Hg$_{3}$MgTe$_{4}$ (space group P-43m), Te on the Hg site / ML-r2SCAN+rVV10 with HSE06 band edges (remark: further charges may be stable) / ε(0/+) − E$_{v}$ 0.3 eV
SrTe3O8 (space group P42/m), Y on O's site / ML-r2SCAN with HSE06 band edges (remark: further charges may be stable) / ε(0/+) − E$_{v}$ 2.3 eV
double perovskite Ca$_{2}$MgWO$_{6}$, F at the O position / ML-r2SCAN with HSE06 band edges (remark: further charges may be stable) / ε(0/+) − E$_{v}$ 3.9 eV
CsPu$_{2}$O$_{6}$ (space group P-1), Cs self-interstitial / ML-HSE06 (remark: further charges may be stable) / ε(0/+) − E$_{v}$ 1.8 eV
SrWO4 (space group I41/a), interstitial Sr / ML-DD-RSH-CAM (remark: further charges may be stable) / ε(0/+) − E$_{v}$ 6.2 eV
CaZrV$_{2}$O$_{8}$ (space group I-4m2), Ho at the Ca position / ML-HSE06 (remark: further charges may be stable; 4f levels left out) / ε(0/+) − E$_{v}$ 3.5 eV
YNbO$_{4}$ (space group I4$_{1}$/a), F at the O position / ML-r2SCAN with HSE06 band edges (remark: further charges may be stable) / ε(0/+) − E$_{v}$ 4.1 eV
AlN (space group Fm-3m), O at the N position / ML-HSE06 (remark: further charges may be stable) / ε(0/+) − E$_{v}$ 5.7 eV
BaY4Si3O13 (space group P63), Nb on Ba's site / ML-r2SCAN with HSE06 band edges (remark: further charges may be stable) / ε(0/+) − E$_{v}$ 4.3 eV
GeS$_{2}$ (space group I4$_{1}$/acd), P at the S position / ML-r2SCAN+rVV10 with HSE06 band edges (remark: further charges may be stable) / ε(0/+) − E$_{v}$ 0.9 eV
AgCuCdSiSe$_{4}$ (space group I-4), Sr at the Ag position / ML-DD-RSH-CAM (remark: further charges may be stable) / ε(0/+) − E$_{v}$ 1.8 eV
beta-ThCl$_{4}$, interstitial Li / ML-r2SCAN+rVV10 with HSE06 band edges (remark: further charges may be stable) / ε(0/+) − E$_{v}$ 4.5 eV